Estimates, from a fitted model

Columns: ML-estimated heat of formation [eV/atom]; ML-estimated tensile modulus [GPa]; ML-estimated highest optical mode frequency [cm⁻¹]; ML-estimated volume per atom [Å³]
ReNd2RbSeO6: -2.61, 91, 780, 17.27
monoclinic NdK3P2O8 (space group No. 11): -2.93, 72, 1100, 14.62
Rb3P: -0.34, 14.0, 150, 40.6
Bi2Se1.23Te1.77: -0.21, 48.9, 150, 31.7
P5O9: -2.13, 33.8, 1300, 14.48
Rb2Te2Se7: -0.44, 22.8, 240, 32.3
Ru8Ge20O19: -1.17, 135, 630, 14.25
BaCo0.7Ni0.3S2: -1.43, 66, 380, 22.9
Tl2Ge3OF12: -2.45, 33.2, 760, 15.28
NiAl2H8: -0.02, 66, 2000, 9.12
Mn4Ge3: -0.17, 167, 320, 14.04
BaP: -1.18, 51, 370, 33.2
PbAg2F6: -1.63, 25.7, 480, 15.32
Be13Ti: -0.16, 291, 850, 8.65
Rb5Pb4Br13: -1.43, 18.3, 140, 36.2
EuK3Br6: -2.03, 17.9, 190, 36.6
S0.1O0.9: -0.09, 12.2, 1800, 15.50
SnCl: -0.78, 23.5, 200, 29.1
Ca2AsHO5: -2.45, 92, 2000, 12.76
YNd2N3: -1.75, 230, 450, 15.99
GdInS3: -1.52, 76, 340, 22.1
AgCMn3: -0.03, 186, 610, 12.82
Ga2Ta17: -0.09, 216, 210, 17.86
N2H8SnBr6: -0.61, 16.2, 2300, 17.50